The following values are all machine-learning estimates of the named functional's results, rather than calculations or measurements. Some random noise has been added.

For reference, the surrogate HSE06 complex binding energy (sum of the two neutral formation energies minus that of the neutral pair) for the Mo_La substitutional defect immediately neighbouring a vacancy on the O sublattice in La2O3 (P-3m1) is 0.7 eV.
The short answer is that the surrogate HSE06 neutral complex binding energy for monolayer WSe2 with a single Ga atom replacing W sitting right next to an added Ti atom on top of the layer is about 3.3 eV.
Surrogate HSE06 | an extra Ti atom between lattice sites in the first coordination shell of an extra H atom between lattice sites in 4H-SiC | pair binding energy (energy of the isolated neutral defects minus that of the neutral pair) | about 2.1 eV
The pair binding strength (energy by which the neutral pair lies below its separate neutral constituents) for a pair of adjacent defects in SrTiO3 (I4/mcm) comprising interstitial Li and an interstitial Zr atom, according to surrogate HSE06, is 0.0 eV.
The entry for interstitial Sc next to interstitial Pt in hexagonal La2O3 records the surrogate HSE06 complex binding energy (sum of the two neutral formation energies minus that of the neutral pair) as 1.42 eV.
The short answer is that the surrogate HSE06 pair binding energy (energy of the isolated neutral defects minus that of the neutral pair) for the O vacancy next to one Ba atom in place of a host Zn atom in wurtzite ZnO is 0.64 eV.
Entry for the 1NN complex of the Ni_Si substitutional defect with the O vacancy in HfSiO4: surrogate HSE06 defect-pair binding energy (all species neutral, positive for attraction) = 5.6 eV.
Within the surrogate HSE06 approximation, the pair dissociation energy (energy needed to split the neutral pair into isolated neutral defects) for a single W interstitial adjacent to an interstitial Mn atom in α-Al2O3 takes the value 0.3 eV.
